# Estimates from a network trained on simulations for known or invented materials

crystal, space group, system, theory, remark, result
LaCa₇Na₁₅N₇, "C2, No. 5", -, ML-r²SCAN+rVV10, -, shear modulus 8 GPa
LiIn2SbSe2, I-4m2, (001) surface, ML-r²SCAN+rVV10, -, ionization potential 4.5 eV
Fe₂MnO₅, "Cc, No. 9", -, ML-r²SCAN+U, -, shear modulus 93 GPa
Al2GeO5, C2/c, (10-1) surface, ML-r²SCAN+rVV10, -, ionization potential 7.5 eV
Ga₇Ba₂Ge, "P4̄m2, No. 115", -, ML-r2SCAN meta-GGA, -, B0 54 GPa
body-centered cubic niobium (110) contact on cubic copper(I) iodide (110), -, -, ML-r²SCAN+rVV10 with HSE06 band edges, this method failed a lab check, Schottky barrier to the conduction band 1.2 eV
UPt3O6, R-3, -, ML-r2SCAN meta-GGA, -, predicted band gap 0.3 eV
BiPbTlS₃, "P2₁/m, No. 11", -, ML-r²SCAN+rVV10, -, electron effective mass m* 0.26 mₑ